According to ML-DD-RSH-CAM, O vacancy in CaTaO2N (Pmc21) (remark: further charges may be stable) has an ε(+/0) − Ev of 3.11 eV.

According to ML-DD-RSH-CAM, antisite yttrium on the barium sublattice in BaY₂O₄ (Pnma, No. 62) (remark: further charges may be stable) has an ε(+/0) − Ev of 5.72 eV.

According to ML-HSE06, Be on Se's site in BeSe (Fm-3m) (remark: further charges may be stable) has an ε(+/0) − Ev of 1.31 eV.

At the ML-DD-RSH-CAM level, a hydrogen interstitial defect in ordered Sc₂Se₀.₅S₂.₅ (C2/m, No. 12) (remark: further charges may be stable) shows an ε(+/0) − Ev of 1.25 eV.

At the ML-DD-RSH-CAM level, an antimony dopant on a tellurium site in La₂O₂Te (I4/mmm, No. 139) (remark: further charges may be stable) shows an ε(+/0) − Ev of 0.74 eV.

According to ML-r²SCAN with HSE06 band edges, Sb on N's site in MgB9N (R-3m) (remark: further charges may be stable) has an ε(+/0) − Ev of 0.72 eV.

At the ML-HSE06 level, a sulfur dopant on a phosphorus site in SrCaZnP₂ (Cmc2₁, No. 36) (remark: further charges may be stable) shows an ε(+/0) − Ev of 1.08 eV.

At the ML-HSE06 level, an oxygen dopant on a phosphorus site in ordered BeGe₀.₅Si₀.₅P₂ (I-4, No. 82) (remark: further charges may be stable) shows an ε(+/0) − Ev of 0.67 eV.

At the ML-DD-RSH-CAM level, antisite bromine on the silver sublattice in Ag₃Br₂F (Cmc2₁, No. 36) (remark: further charges may be stable) shows an ε(+/0) − Ev of 1.19 eV.

At the ML-r²SCAN with HSE06 band edges level, the oxygen vacancy in K₄Pa₃UO₁₂ (Im-3m, No. 229) (remark: further charges may be stable) shows an ε(+/0) − Ev of 3.12 eV.

At the ML-r²SCAN with HSE06 band edges level, the oxygen vacancy in Y₂GeO₄(CO₃) (P-1, No. 2) (remark: further charges may be stable) shows an ε(+/0) − Ev of 2.67 eV.

According to ML-HSE06, the aluminum self-interstitial in AlRe₃O₁₂ (C2/c, No. 15) (remark: further charges may be stable) has an ε(+/0) − Ev of 3.87 eV.